Machine-learning estimates, not calculations

| Compound | Case | Theory | Remark | Transition level above valence band (-1/-2) [eV] |
|---|---|---|---|---|
| alpha-Al2O3 | beryllium interstitial beside iron on the aluminum site | ML-HSE06 | shallow levels aren't counted | 7.51 |